1. Re3Pt in contact with a-ZrO2, with 4.5 interfacial O atoms per nm²: ML-DFT (r2SCAN) (remark: a learned potential made the glass) unrelaxed work of adhesion 2.73 J/m²
2. Zr4As3 in R-3m: ML-r²SCAN+rVV10 G 59 GPa
3. Tl4Ta2Te11 in P-1, (001) surface, from the bulk band edges: ML-hybrid DFT (HSE06) ionisation energy 4.92 eV
4. In0.1875Al0.8125As0.125Sb0.875/In0.6875Al0.3125As0.125P0.875 interface on InAs(110): ML-HSE06 + spin-orbit coupling (remark: this method failed a lab check) valence band offset ΔEv (positive if lower in In0.6875Al0.3125As0.125P0.875) 0.59 eV
5. MgNi2Ge in P4/mmm: ML-DFT (r2SCAN) G 50 GPa
6. hexagonal NaHg3RuIrO9 (11-20) in No. 186: ML-DFT (r2SCAN) ionisation energy 5.88 eV
7. SrHfSi3O9 in P-6c2, Hf and Si on each other's sites, charge: 0: ML-DFT (r2SCAN) swap energy ΔE_swap for two nearby atoms 3.25 eV
8. amorphous Si20Y14.9Sr1.5O63.7: ML-DFT (r2SCAN) (remark: a learned potential made the glass) estimated Eg including tail states 4.65 eV
9. BaTiO3/LaScO3 interface on BaSnO3(001): an ML model of a dielectric-dependent hybrid + spin-orbit coupling (remark: this method failed a lab check) valence band offset ΔEv (positive if lower in LaScO3) 0.38 eV
10. monoclinic SnCF8 in No. 8: ML-r²SCAN+rVV10 electron effective mass m* 0.95 m_0
11. Ta(110) on CaMoO4(112) (scheelite structure): ML-r²SCAN+rVV10 with HSE06 band edges n-type Schottky barrier 0.60 eV
12. triclinic FrBaNbS4 (francium barium niobium sulfide) in No. 1: ML-r²SCAN+rVV10 estimated electronic band gap 2.43 eV
13. amorphous Al29.6Ta7.4O63: ML-DFT (r2SCAN) (remark: a learned potential made the glass) static relative permittivity εr 10.5
14. trigonal Sn3TiO5 (tin titanium oxide) in No. 162: ML-hybrid DFT (HSE06) estimated electronic band gap 1.75 eV
15. amorphous Si86Ti14 oxide: ML-DFT (r2SCAN) (remark: a learned potential made the glass) static relative permittivity εr 4.53
16. Na3PuO4(OCl)2·2H2O in P21/c, at 300 K: ML-DFT (r2SCAN) isotope-pure lattice thermal conductivity (LTC) 0.96 W/mK
17. amorphous Fe69P20Mo11: ML-DFT (r2SCAN) (remark: a learned potential made the glass; the modulus is about 15% above a fully relaxed glass's) Young's modulus of elasticity 151 GPa
18. PdTi7(CO3)16 in P-1: ML-hybrid DFT (HSE06) estimated electronic band gap 2.77 eV
19. rhombohedral Sr3Sc4O9 (strontium scandium oxide) in No. 155: ML-r²SCAN0 electronic dielectric constant 3.58
20. monoclinic K3CuIn4Se8 (potassium copper indium selenide) in No. 4, (100) face: ML-DFT (r2SCAN) surface energy γ 0.29 J/m²
21. trigonal BaGeTeO6 in No. 149, magnesium at an interstitial site, in the growth that favours it most: ML-r²SCAN with HSE06 band edges (remark: further charges may be stable) formation energy for EF in the middle of the band gap 1.22 eV
22. amorphous Si17.3Ti14.6Mg2O66: an ML model of a learned potential mass density 2.90 g/cc
23. Ag(Bi) alloy at 700 K: ML-DFT (r2SCAN) free energy of solute segregation to grain boundaries -0.32 eV
24. YNi3 on β-Ga2O3(-201): ML-DFT (r2SCAN) specific interfacial energy -2.90 J/m²